Surrogate-model predictions

compound & functional & remark & interfacial work of separation [J/m2] \\
\hline
TiAlN$_2$ (001) (P4/mmm) [rock salt (100)]/NbSe$_2$ (0001) (P6$_3$/mmc) & ML-predicted r2SCAN+rVV10 & - & 2 \\
Ag(001) on MgB2(10−11) (aluminium diboride structure) & ML-predicted r2SCAN+rVV10 & this method has passed no lab check, and failed one on pairs that react & 2 \\
AlGaN$_2$ (010) (Pmc2$_1$) [wurtzite (10-10)]/Sr$_2$Ge (100) (Pnma) & ML-predicted r2SCAN+rVV10 & - & 1.5 \\
NiSi (001) (Pnma)/RbHoO$_2$ (10$\bar{1}$4) (R$\bar{3}$m) & ML-predicted r2SCAN+rVV10 & this method failed a lab check: work of separation & 1.4 \\